Q: What does ML-HSE give for Te4Pd16Se21S7 (#43)?
A: The predicted band gap E_g is 0.1 eV.

Task: estimate the ML-r²SCAN result for a (0 1 2)-oriented surface of PbSrO3 (#2).
Answer: ionization potential 5.6 eV

Q: What does ML-r2SCAN+rVV10 with HSE06 band edges give for a film of hexagonal AlN(11-20) on orthorhombic Rb2P3(111)?
A: The valence band step from Rb2P3 to AlN is -2.7 eV.

Q: What does ML-r²SCAN give for SiO2-P2O5-GeO2-MgO glass (molar ratio 65.6:11.1:17.8:5.6) (remark: a learned potential made the glass)?
A: The static dielectric constant is 4.5.

Q: What does ML-r2SCAN+rVV10 give for ZrO2-Al2O3-HfO2-Y2O3 glass (molar ratio 77:13.2:8:1.7) (remark: a learned potential made the glass)?
A: The ΔE_form is -3.6 eV atom⁻¹.

Task: estimate the ML-HSE result for substitutional magnesium on the lanthanum site (MgLa) in Mo4La3O16F (#2) (remark: further charges may be stable).
Answer: (−/0) CTL above the VBM 1.0 eV

Q: What does ML-r²SCAN give for the (110) surface of MnZnTe2 (I-42d)?
A: The ionization potential is 5.6 eV.

Task: estimate the ML-r²SCAN result for Hf4GeC2 (#166).
Answer: heat of formation -0.8 eV atom⁻¹

Q: What does ML-r2SCAN+rVV10 give for HfO2-SrO glass (molar ratio 61:39) (remark: a learned potential made the glass)?
A: The ΔE_form is -3.6 eV atom⁻¹.

Task: estimate the ML-GGA-PBEsol result for Pt2B (I4/mcm).
Answer: room-temperature resistivity 9 micro-ohm cm

Task: estimate the ML-r2SCAN and r2SCAN+rVV10 result for MoSeO (#187).
Answer: ε_∞ 12

Task: estimate the ML-r²SCAN result for Ti3Na2N4 (#164).
Answer: room-temperature resistivity 40 micro-ohm cm

Task: estimate the ML-r2SCAN with HSE06 band edges result for NbN on 3C-SiC(110) (remark: this method failed a lab check).
Answer: Schottky barrier to the conduction band 0.5 eV

Q: What does ML-r²SCAN give for a neutral strontium-site vacancy (VSr) in Ni2SrAs2 (#139) (Sr-rich conditions)?
A: The formation enthalpy is 3.4 eV.

Q: What does ML-r²SCAN give for the (103) surface of Cu3Rh8 (C2/m)?
A: The work function φ is 4.9 eV.

Q: What does ML-r2SCAN+rVV10 with HSE06 band edges give for Sb(0001)/corundum-structured Al2O3(0001)?
A: The Schottky barrier to the conduction band is 5.5 eV.

Task: estimate the ML-HSE result for a (0 1 0)-oriented surface of Sn2CrSr3O9 (#12) (from the bulk band edges).
Answer: ionization potential 6.9 eV

Q: What does ML-r2SCAN+U give for CoNiAsO6 (#163)?
A: The heat of formation is -1.1 eV atom⁻¹.

Q: What does ML-r²SCAN give for Sn3Co2Zr (#65)?
A: The predicted band gap E_g is 0.0 eV.

Q: What does ML-HSE give for a (1 0 0)-oriented surface of C2H2F3KO4S (#14) (from the bulk band edges)?
A: The ionization potential is 8.1 eV.

Task: estimate the ML model of a dielectric-dependent hybrid+SOC result for the interface of KTaO3 with PbSnO3 (substrate: PbTiO3(001)) (remark: this method failed a lab check).
Answer: conduction band step from KTaO3 to PbSnO3 0.1 eV

Task: estimate the ML-r²SCAN result for AgNi3Ca6GeAs5 (#115).
Answer: ħω_p 3.0 eV

Task: estimate the ML-r²SCAN result for AuCu2Sc3 (#123).
Answer: elastic shear modulus 45 GPa

Task: estimate the ML-r²SCAN result for Rh on AlGaSb2(110).
Answer: interface energy -0.9 J/m2